These calculated values have been blurred a little, so none is exact

Compound, Space group, Case, Method, Remark, Result
ferroelectric orthorhombic HfO2, -, nearest-neighbor pair of a vacant O site and F at an O site, approximate HSE06, -, binding energy associated with F_O(+1) + v_O(-1) → F_O–v_O(0) 0.23 eV
SiC, P63mc, "Ag migration by the interstitial mechanism, 4H, charge +1", approximate r2SCAN, -, migration enthalpy (within the (0 0 1) plane) 0.2 eV
baddeleyite (ZrO2), -, 1NN complex of N on the O sublattice with Cl substituting for O, approximate HSE06, Cl_O–N_O(+6) may not be converged; Cl_O–N_O(+5) may not be converged, (+6/+5) level measured from the valence band maximum 1.05 eV
cubic Y2O3, Ia-3, nearest-neighbour configuration of Si at a site normally held by Y and a single N atom replacing O, approximate HSE06, -, +3/+2 ionization level above the VBM 1.94 eV
HfZrO4, Pc, "substitutional Ga on the Hf sublattice paired with Ga in place of one Hf atom, an ordered alloy", approximate HSE06, the host may rearrange around Ga_Hf–Ga_Hf(0), complex binding energy for total charge 0 1.62 eV
zinc-blende GaAs, F-43m, S substituting for As beside S at an As site, approximate HSE06, the host may rearrange around S_As–S_As(0), thermodynamic charge transition level (+2/0) from the valence band 1.53 eV
wurtzite ZnO, -, Sn(Zn) diffusing via V(Zn) with charge 0, approximate HSE06, -, rate-limiting migration barrier (within the (0 0 1) plane) 1.66 eV
rhombohedral LaAlO3, -, V_O defect next to Ca on the La sublattice, approximate HSE06, -, complex binding energy for total charge -1 0.21 eV
Si, Fd-3m, "H in interstitial configuration in the -1 charge state, diamond-cubic", approximate r2SCAN, -, long-range migration barrier (in all three dimensions) 0.34 eV
theta-Al2O3, C2/m, H interstitial and a vacancy on the Al sublattice side by side, approximate HSE06, -, transition level above valence band (0/-1) 1.51 eV
quartz-type GeO2, -, Hf in place of one Ge atom paired with a N_O substitution, approximate HSE06, the host may rearrange around Hf_Ge–N_O(+2), transition level above valence band (+2/+1) 1.45 eV
wurtzite GaN, P63mc, nearest-neighbor pair of Sn on the Ga site and Li in place of one Ga atom, approximate HSE06, -, association energy for Li_Ga(-2) + Sn_Ga(+1) → Li_Ga–Sn_Ga(-1) 0.9 eV
Si2N2O, -, "interstitial Ru atom in the +1 charge state, orthorhombic, unpaired electrons: 3", approximate HSE06, -, migration enthalpy (along [0 0 1]) 0.7 eV
diamond-cubic Ge, Fd-3m, nearest-neighbor pair of a Ge vacancy and Sb on the Ge site, approximate HSE06, -, binding energy (positive if they attract) (between neutral defects) 1.92 eV
"SiGe, ordered as zinc blende (the real alloy is random)", -, B on Ge's site next to B on Si's site, approximate HSE06, at or just beyond a band edge in HSE06, ε(0/-2) referenced to the valence band edge 0.55 eV
alpha-SnO, P4/nmm, first-neighbour pair formed by F at a site normally held by O and the H interstitial, approximate HSE06, -, charge-conserving binding energy for F_O(+1) + H_i(+1) → F_O–H_i(+2) 0.1 eV
h-BN, P63/mmc, Mg on B's site next to O on N's site, approximate HSE06, -, binding energy of the neutral pair 6.42 eV
cubic diamond (C), -, arsenic replacing a carbon atom paired with a H_i interstitial, approximate HSE06, As_C–H_i(+2) is lower with its parts further apart, complex binding energy with E_F at the valence band's top -1.2 eV
zinc-blende InP, -, Si_In-H_i pair, approximate HSE06, -, thermodynamic +2/0 level above the valence band 0.91 eV
ZrSiO4, I41/amd, Al on Si's site next to Y on Zr's site, approximate HSE06, -, binding energy (positive if they attract) (Al_Si(0) + Y_Zr(0) → Al_Si–Y_Zr(0)) 0.03 eV
wurtzite AlN, -, Mg_Al-V_N pair, approximate HSE06, -, binding energy (positive if they attract) (Fermi level at the conduction band's bottom) -0.54 eV
A-La2O3, -, nearest-neighbour pair of substitutional Si on the La site and a single Sr atom replacing La, approximate HSE06, -, binding energy (positive if they attract) (between neutral defects) 4.62 eV
hafnon (HfSiO4), -, F at a site normally held by O directly beside Ti on the Hf sublattice, approximate HSE06, -, fixed-charge binding energy (q = +1) 0.28 eV
zinc-blende ZnSe, F-43m, Se vacancy in the first coordination shell of substitutional Al on the Zn site, approximate HSE06, the host may rearrange around Al_Zn–v_Se(-1), transition level below conduction band (+1/-1) 0.48 eV
low quartz (SiO2), -, Al_Si-Ga_Si pair, approximate HSE06, -, energy of the -1/-2 transition below the conduction band bottom 4.43 eV
bixbyite In2O3, -, molybdenum substituting for indium next to substitutional zinc on the indium sublattice, approximate HSE06, -, neutral-state association energy 3.38 eV
bcc Nb, -, Ta_Nb + V_Nb complex, approximate r2SCAN, -, migration barrier (in all three dimensions) 0.57 eV
beta-Ga2O3, C2/m, nearest-neighbor pair of nitrogen at an oxygen site and substitutional fluorine on the oxygen sublattice, approximate HSE06, -, neutral binding energy 2.53 eV
BAs, F-43m, "Cl interstitial, q = -1, zinc-blende", approximate r2SCAN, -, long-range migration barrier (in all three dimensions) 1.3 eV
TiO2, P42/mnm, "diffusing Mn interstitials in the +3 charge state, rutile, unpaired electrons: 4", approximate HSE06, -, activation energy for migration (along [0 0 1]) 0.81 eV
fluorite CaF2, -, H interstitial with O at a site normally held by F as its nearest neighbour, approximate HSE06, -, binding energy associated with O_F(-1) + H_i(-1) → O_F–H_i(-2) -0.68 eV
fluorite-type NiSi2, -, Zr on the Ni site paired with a Ni vacancy, approximate r2SCAN, "In r2SCAN the search met a form with two or more host atoms on other elements' sites, 2.4 eV under the path's top; The r2SCAN search in 96 sites also met a path whose top is at only about 3.2 eV", activation energy for migration (at least along [0 1 1]) 3.46 eV